{"compound": "rutile IrO2(100)/rhombohedral LaSb5O12(10-14) Schottky contact", "method": "ML-r2SCAN+rVV10 with HSE06 band edges", "remark": "this method failed a lab check", "electron barrier [eV]": 2.33}
{"compound": "rhombohedral PdCoO2(0001)/trigonal ZrS2(0001) Schottky contact", "method": "ML-r2SCAN+rVV10 with HSE06 band edges", "remark": "this method failed a lab check", "electron barrier [eV]": 0.25}
{"compound": "hexagonal Tc(10-10)/orthorhombic Sr3Sn2O7(100) Schottky contact", "method": "ML-r2SCAN+rVV10 with HSE06 band edges", "remark": "this method failed a lab check", "electron barrier [eV]": 0.05}
{"compound": "β′-TaRu(101)/β-ZrMo2O8(001) Schottky contact", "method": "ML-r2SCAN+rVV10 with HSE06 band edges", "remark": "this method failed a lab check", "electron barrier [eV]": 0.43}
{"compound": "orthorhombic NiSi(001)/γ-Sr2GeSe4(010) Schottky contact", "method": "ML-r2SCAN+rVV10 with HSE06 band edges", "remark": "this method failed a lab check", "electron barrier [eV]": 0.70}
{"compound": "P21/m HfTe3(001) on Pbca ZnAs(001), fit 3", "method": "ML-r2SCAN+rVV10 with HSE06 band edges", "remark": "this method failed a lab check", "electron barrier [eV]": 0.97}
{"compound": "P-3m1 Ag2F(10-10) on Fd-3m MgAl2O4(100), fit 2", "method": "ML-r2SCAN+rVV10 with HSE06 band edges", "remark": "this method failed a lab check", "electron barrier [eV]": 4.37}
{"compound": "fcc Au(111)/cubic CrN(100) Schottky contact", "method": "ML-r2SCAN+rVV10 with HSE06 band edges", "remark": "this method failed a lab check", "electron barrier [eV]": 0.56}
{"compound": "orthorhombic PtSi(101)/cubic Cu3NbSe4(100) Schottky contact", "method": "ML-r2SCAN+rVV10 with HSE06 band edges", "remark": "this method failed a lab check", "electron barrier [eV]": 0.92}
{"compound": "bcc W(110)/tetragonal InGaSb2(112) [zincblende (110)] Schottky contact", "method": "ML-r2SCAN+rVV10 with HSE06 band edges", "remark": "this method failed a lab check", "electron barrier [eV]": -0.20}
{"compound": "TaN(11-20) (P-62m)/trigonal BiPO4(10-10) Schottky contact", "method": "ML-r2SCAN+rVV10 with HSE06 band edges", "remark": "this method failed a lab check", "electron barrier [eV]": 2.11}
{"compound": "bcc Ta(100)/cubic Na2S(111) Schottky contact", "method": "ML-r2SCAN+rVV10 with HSE06 band edges", "remark": "this method failed a lab check", "electron barrier [eV]": 0.03}
{"compound": "orthorhombic Y4C5(110)/fluorite-type HgF2(110) Schottky contact, fit 3", "method": "ML-r2SCAN+rVV10 with HSE06 band edges", "remark": "this method failed a lab check", "electron barrier [eV]": -0.19}
{"compound": "I4/mmm TiAl3(112) on Pmc21 AlGaN2(010) [wurtzite (10-10)], fit 3", "method": "ML-r2SCAN+rVV10 with HSE06 band edges", "remark": "this method failed a lab check", "electron barrier [eV]": 1.76}
{"compound": "trigonal PtSe2(0001)/trigonal SnS2(0001) Schottky contact", "method": "ML-r2SCAN+rVV10 with HSE06 band edges", "remark": "this method failed a lab check", "electron barrier [eV]": 0.28}
{"compound": "tetragonal V3B2(100)/orthorhombic CaBr2(110) Schottky contact", "method": "ML-r2SCAN+rVV10 with HSE06 band edges", "remark": "this method failed a lab check", "electron barrier [eV]": 1.72}